Machine-learning estimates, not calculations

monoclinic ZrO2, extra F atom between lattice sites directly beside the W_Zr substitutional defect by ML-HSE06 => binding energy, neutral complex from neutral partners 2.6 eV